Neural-network predictions for materials that may not exist:

At the ML-r2SCAN shifted to the HSE06 gap level, AlLi5HF7 (P21) shows an efficiency of an ideal solar cell 0.5 μm thick by direct absorption of 0 %.
According to ML-r2SCAN shifted to the HSE06 gap + spin-orbit coupling, C18H10N2SSe (Pmn21) has an efficiency of an ideal solar cell 0.5 μm thick by direct absorption of 9 %.